# Neural-network predictions

ML-DFT-r2SCAN predicts that TiC on Si(001) has an interface energy E_int of 1.12 J m-2. ML-DFT-r2SCAN predicts that a V3Pt/cadmium telluride (001) stack has an interface energy E_int of 1.26 J m-2.